Estimates, from a fitted model

For each compound: ML-estimated bandgap [eV]; ML-estimated thermal conductivity [W/m·K]
Cu2.05Mn0.98Sn0.297Ca0.693Se4, 1.15 1.13
HfS1.52Te0.48, 1.07 3.61
rubidium barium niobium sulfide Rb2BaNb2S11, 2.08 0.84
AuP0.7As0.3Se4, 1.49 1.28
CdSe0.18Te0.82, 1.41 2.25
BiOCl0.12Br0.88, 2.74 0.88
Ho0.96Nd0.04AsO4, 5.73 8.3
yttrium samarium oxide YSmO3, 5.39 2.53
cesium rubidium tin iodide Cs0.88Rb0.12SnI3, 1.31 0.340
molybdenum lead tungsten oxide Mo0.73PbW0.27O4, 3.43 1.34
zinc hafnium nitride ZnHfN2, 2.69 6.9
CdHgS2, 1.60 2.05
lutetium thulium oxide Lu1.5Tm0.5O3, 5.50 6.9
Ba3Ag2Sn2Se8, 1.62 0.497
Rb2Ga2GeRh2S9, 1.96 1.29
CCuFS, 2.88 1.70